Machine-learning estimates, not calculations

Ir (001)/V-terminated 211 MAX-structured V2AlC (0001) stack by ML-r²SCAN+rVV10 (remark: this method has passed no lab check, and failed one on pairs that react) -> interface separation energy 6.6 J m⁻²
I41/amd TiO2(112) on F-43m ZnS(110) by ML-r²SCAN+rVV10 -> work of separation per unit area 0.69 J m⁻²
Fe (110)/rutile-structured MgF2 (101) stack by ML-r²SCAN+rVV10 (remark: this method failed a lab check: a work of adhesion's change between two substrates) -> interface separation energy 0.99 J m⁻²
Fm-3m Au (100)/Pnma Ir3Si4 (100) junction by ML-r²SCAN+rVV10 -> work of separation per unit area 2.7 J m⁻²
P4/mmm TiAl(101) on I41md NbAs(001) by ML-r²SCAN+rVV10 -> work of separation per unit area 4.09 J m⁻²
Pm-3m TmMg (110)/Pm-3m PrMg (100) junction by ML-r²SCAN+rVV10 -> work of separation per unit area 1.71 J m⁻²
P6_3/mmc Re (0001)/R-3m Sb2Te3 (0001) junction by ML-r²SCAN+rVV10 (remark: this method failed a lab check: work of separation) -> work of separation per unit area 1.71 J m⁻²
P4_2/mnm FeGa3 (111)/F-43m ZnTe (111)B junction by ML-r²SCAN+rVV10 -> work of separation per unit area 1.26 J m⁻²
Pm-3m TmTl (110)/P2/c YTaO4 (001) junction by ML-r²SCAN+rVV10 (remark: this method failed a lab check: work of separation) -> work of separation per unit area 1.6 J m⁻²
Im-3m Li (110)/Fm-3m SrF2 (111) junction by ML-r²SCAN+rVV10 (remark: this method failed a lab check: work of separation) -> work of separation per unit area 0.52 J m⁻²
Pb (001)/K2NiF4-structured Sr2TiO4 (001) stack by ML-r²SCAN+rVV10 (remark: this method failed a lab check: a work of adhesion's change between two substrates) -> interface separation energy 0.45 J m⁻²
P63/mmc CrSb(0001) on P63/mmc InSe(0001) by ML-r²SCAN+rVV10 (remark: this method failed a lab check: work of separation) -> work of separation per unit area 1.67 J m⁻²
R-3m PtCoO2 (0001)/Pm-3m YbHg (110) junction by ML-r²SCAN+rVV10 -> work of separation per unit area 4.36 J m⁻²
P6_3/mmc Ti (0001)/Cmcm YSi (010) junction by ML-r²SCAN+rVV10 -> work of separation per unit area 2.46 J m⁻²
P2_1/m Ir4Si5 (001)/P6_3/mmc Tb (10-10) junction by ML-r²SCAN+rVV10 -> work of separation per unit area 4.05 J m⁻²
Im-3m Na (110)/Pm-3m Sr3SnO (110) junction by ML-r²SCAN+rVV10 -> work of separation per unit area 0.48 J m⁻²
I4/mmm TiGa3 (112)/I-42d ZnSnAs2 (100) junction by ML-r²SCAN+rVV10 (remark: this method failed a lab check: work of separation) -> work of separation per unit area 1.42 J m⁻²
Pm-3m HoTl (110)/Im-3m Nb (110) junction by ML-r²SCAN+rVV10 -> work of separation per unit area 2.97 J m⁻²
P4/mmm MnPt (001)/Pnma Ir2Si (001) junction by ML-r²SCAN+rVV10 -> work of separation per unit area 4.14 J m⁻²
P6_3mc PbI2 (0001)/Fd-3m Ge (110) junction by ML-r²SCAN+rVV10 -> work of separation per unit area 0.26 J m⁻²
P-3m1 PtSe2 (0001)/I4_1/amd Sn (101) junction by ML-r²SCAN+rVV10 -> work of separation per unit area 0.6 J m⁻²
Cu (111)/C40-structured TaSi2 (11−21) stack by ML-r²SCAN+rVV10 (remark: this method has passed no lab check, and failed one on pairs that react) -> interface separation energy 3.44 J m⁻²
Cmc2_1 WP2 (021)/I4/mmm Cs2HgO2 (110) junction by ML-r²SCAN+rVV10 (remark: this method failed a lab check: work of separation) -> work of separation per unit area 0.49 J m⁻²
I-4 ZnAl2Te4 (100)/P4/nmm PrOI (001) junction by ML-r²SCAN+rVV10 -> work of separation per unit area 0.16 J m⁻²